Machine-learning estimates, not calculations

At the ML-predicted r²SCAN level, diffusion of interstitial nitrogen in ZnO (q=-1) shows a migration barrier of 1.7 eV.
At the ML-estimated r²SCAN level, diffusion of interstitial strontium in bixbyite Sc2O3 (space group Ia-3) (q=+2) shows a migration barrier of 1.9 eV.
At the ML-r²SCAN level, diffusion of interstitial vanadium in monoclinic ZrO2 (space group P2_1/c) (q=+5) shows a migration barrier of 1.97 eV.
According to surrogate r²SCAN, diffusion of interstitial chromium in fluorite-type CaF2 (space group Fm-3m) (q=+1) has a migration barrier of 1.9 eV.
At the ML-r²SCAN level, Pd migration by the vacancy mechanism in Ge (space group Fd-3m) (diamond-cubic, on Ge's site, paired with a vacancy of Ge, charge 0) shows a migration barrier of 0.94 eV.
According to estimated r²SCAN, vacancy-assisted diffusion of substitutional chlorine on nitrogen sites in AlN (q=-1) has a migration barrier of 5.07 eV.
According to ML-estimated HSE, diffusion of interstitial germanium in β-Si3N4 (space group P6_3/m) (q=-2) has a migration barrier of 0.37 eV.
According to ML-r²SCAN, vacancy-assisted diffusion of substitutional nitrogen on oxygen sites in rhombohedral TaLiO3 (space group R3c) (q=-1) has a migration barrier of 3.32 eV.